## monoclinic B7AsO12 [No. 14]
ML-r2SCAN results
vib. free energy (600 K): 47 meV per atom

## orthorhombic strontium metaniobate [No. 62], neutral Sr monovacancy (VSr), Sr-rich
ML-r2SCAN results
ΔM_tot: 1.23 μB

## Cu2Hg2SnO5 [C2/c]
ML-r²SCAN+rVV10 results
FM stabilisation energy against the most favourable competing order: -12 meV per magnetic atom

## PdGeS3 [C2/m], interstitial H
ML-DD-RSH-CAM results
remark: further charges may be stable
(+/0) charge transition level below the CBM: 0.46 eV